According to ML-DFT (r2SCAN), amorphous Ga-Mg-Sc-Al-O-N (cation ratio Ga:Mg:Sc:Al = 61:17:12:10, N/(N+O) = 0.23) (remark: a learned potential made the glass) has a formation energy of -2.16 eV/atom.
At the ML-r2SCAN+D3 level, amorphous As–Sb–Te–S (17 at.% As, 21 at.% Sb, 12 at.% Te and 50 at.% S) (remark: a learned potential made the glass) shows a formation energy of -0.09 eV/atom.
According to ML-DFT (r2SCAN), amorphous Si-Ta-Al-Y-O-N (cation ratio Si:Ta:Al:Y = 50:29:15:6, N/(N+O) = 0.17) (remark: a learned potential made the glass) has a formation energy of -2.63 eV/atom.
According to ML-DFT (r2SCAN), amorphous Al72Si23Ti5 oxide (remark: a learned potential made the glass) has a formation energy of -3.07 eV/atom.
At the ML-r2SCAN+D3 level, amorphous As–Te (49 at.% As and 51 at.% Te) (remark: a learned potential made the glass) shows a formation energy of 0.12 eV/atom.
According to ML-DFT (r2SCAN), amorphous Si-Al-Ta-Y-O-N (cation ratio Si:Al:Ta:Y = 38:36:16:10, N/(N+O) = 0.06) (remark: a learned potential made the glass) has a formation energy of -2.95 eV/atom.
According to ML-r2SCAN+D3, amorphous Sn–As–S (9 at.% Sn, 16 at.% As and 75 at.% S) (remark: a learned potential made the glass) has a formation energy of -0.07 eV/atom.
According to ML-DFT (r2SCAN), amorphous Sc0.71Si0.16Al0.13Ox (remark: a learned potential made the glass) has a formation energy of -3.43 eV/atom.
At the ML-DFT (r2SCAN) level, amorphous As61Ta26Sr13 oxynitride with 23% N (remark: a learned potential made the glass) shows a formation energy of -1.98 eV/atom.
According to ML-DFT (r2SCAN), amorphous Sb47Sr44Sc9 oxide (remark: a learned potential made the glass) has a formation energy of -2.54 eV/atom.
According to ML-DFT (r2SCAN), amorphous Al42Ta35La23 oxide (remark: a learned potential made the glass) has a formation energy of -3.23 eV/atom.
At the ML-DFT (r2SCAN) level, amorphous La-Y-Si-O-N (cation ratio La:Y:Si = 46:31:23, N/(N+O) = 0.3) (remark: a learned potential made the glass) shows a formation energy of -2.84 eV/atom.